Machine-learning estimates, not calculations

## Sb2Te(0001) (P-3m1) on top of YGa2(0001) (P6/mmm)
ML-predicted r²SCAN+rVV10 results
work per unit area to separate the interface into two free surfaces: 2.24 J/m²

## Pd(110) (Fm-3m) on top of GaTe(20-1) (C2/m)
ML-predicted r²SCAN+rVV10 results
remark: this method failed a lab check: work of separation
work per unit area to separate the interface into two free surfaces: 1.55 J/m²

## Fm-3m ScSb(100) on Pnma PdSi(101)
ML-predicted r²SCAN+rVV10 results
work per unit area to separate the interface into two free surfaces: 1.69 J/m²

## TaSe3(10-2) (P21/m) on top of Co(110) (Fm-3m)
ML-predicted r²SCAN+rVV10 results
work per unit area to separate the interface into two free surfaces: 2.12 J/m²